{"compound": "glassy Hf-Mg-O-N (cation ratio Hf:Mg = 88:12, N/(N+O) = 0.83)", "method": "ML-r2SCAN with HSE06's shift", "remark": "a learned potential made the glass; this method failed a lab check", "predicted Tauc band gap [eV]": 2.86}
{"compound": "amorphous Y58Hf42 oxynitride with 5% N", "method": "ML-r2SCAN with HSE06's shift", "remark": "a learned potential made the glass; this method failed a lab check", "predicted Tauc band gap [eV]": 4.56}
{"compound": "glassy Nb–As–Se–S (45 at.% Nb, 24 at.% As, 20 at.% Se and 11 at.% S)", "method": "ML-r2SCAN with HSE06's shift", "remark": "a learned potential made the glass; this method failed a lab check", "predicted Tauc band gap [eV]": 2.20}
{"compound": "amorphous Hf40Al32Ge18Zr10 oxide", "method": "ML-r2SCAN with HSE06's shift", "remark": "a learned potential made the glass; this method failed a lab check", "predicted Tauc band gap [eV]": 5.41}
{"compound": "glassy Ge–As–Sb–Se (24 at.% Ge, 41 at.% As, 11 at.% Sb and 24 at.% Se)", "method": "ML-r2SCAN with HSE06's shift", "remark": "a learned potential made the glass; this method failed a lab check", "predicted Tauc band gap [eV]": 0.68}
{"compound": "glassy Mg–Ge–Sb–S (21 at.% Mg, 31 at.% Ge, 16 at.% Sb and 32 at.% S)", "method": "ML-r2SCAN with HSE06's shift", "remark": "a learned potential made the glass; this method failed a lab check", "predicted Tauc band gap [eV]": 1.09}
{"compound": "amorphous Ge12Se76In12", "method": "ML-r2SCAN with HSE06's shift", "remark": "a learned potential made the glass; this method failed a lab check", "predicted Tauc band gap [eV]": 1.45}
{"compound": "glassy Si-Sr-O-N (cation ratio Si:Sr = 77:23, N/(N+O) = 0.35)", "method": "ML-r2SCAN with HSE06's shift", "remark": "a learned potential made the glass; this method failed a lab check", "predicted Tauc band gap [eV]": 5.21}
{"compound": "glassy SiAlOx (Si:Al = 96:4)", "method": "ML-r2SCAN with HSE06's shift", "remark": "a learned potential made the glass; this method failed a lab check", "predicted Tauc band gap [eV]": 7.84}
{"compound": "glassy Ge–Te–Se–S (23 at.% Ge, 36 at.% Te, 23 at.% Se and 18 at.% S)", "method": "ML-r2SCAN with HSE06's shift", "remark": "a learned potential made the glass; this method failed a lab check", "predicted Tauc band gap [eV]": 1.03}
{"compound": "glassy La0.64Ti0.22Nb0.14Ox", "method": "ML-r2SCAN with HSE06's shift", "remark": "a learned potential made the glass; this method failed a lab check", "predicted Tauc band gap [eV]": 4.63}
{"compound": "amorphous Zr63Y37 oxynitride with 19% N", "method": "ML-r2SCAN with HSE06's shift", "remark": "a learned potential made the glass; this method failed a lab check", "predicted Tauc band gap [eV]": 3.69}
{"compound": "amorphous Ca89Bi11 oxide", "method": "ML-r2SCAN with HSE06's shift", "remark": "a learned potential made the glass; this method failed a lab check", "predicted Tauc band gap [eV]": 3.36}
{"compound": "glassy Si0.71B0.14Al0.11La0.04Ox", "method": "ML-r2SCAN with HSE06's shift", "remark": "a learned potential made the glass; this method failed a lab check", "predicted Tauc band gap [eV]": 6.95}
{"compound": "amorphous In24Te76", "method": "ML-r2SCAN with HSE06's shift", "remark": "a learned potential made the glass; this method failed a lab check", "predicted Tauc band gap [eV]": 0.78}
{"compound": "amorphous Cu69Ta31 oxynitride with 16% N", "method": "ML-r2SCAN with HSE06's shift", "remark": "a learned potential made the glass; this method failed a lab check", "predicted Tauc band gap [eV]": 3.36}